Estimates for ideal, clean interfaces

* NiS(101̄1) (R3m) on a LiZn(111) (Fd3̄m) substrate: ML-r2SCAN+rVV10 work of separation 1.82 J/m²
* Ta₃B₂(110) (P4/mbm) on a V₃B₄(001) (Immm) substrate: ML-r2SCAN+rVV10 work of separation 5.19 J/m²
* Y₂C(0001) (R3̄m) on a LaRh₂(111) (Fd3̄m) substrate: ML-r2SCAN+rVV10 work of separation 2 J/m²
* CuGaO₂(112̄0) (R3̄m) on a Li₂PdO₂(011) (Immm) substrate: ML-r2SCAN+rVV10 work of separation 1.52 J/m²
* AlN(0001)A (P6₃mc) on a CuAlSe₂(101) (I4̄2d) substrate: ML-r2SCAN+rVV10 work of separation 1.3 J/m²
* F-43m AlAs(100) on P63/mmc InGaO3(0001): ML-r2SCAN+rVV10 work of separation 2.72 J/m²
* Co₂AlSi₂(011̄1) (P3̄m1) on an AlAs(110) (F4̄3m) substrate: ML-r2SCAN+rVV10 (remark: this method failed a lab check: work of separation) work of separation 1.82 J/m²
* C2/m TaAs2(10-1) on Fm-3m TbN(100): ML-r2SCAN+rVV10 (remark: this method failed a lab check: work of separation) work of separation 1.04 J/m²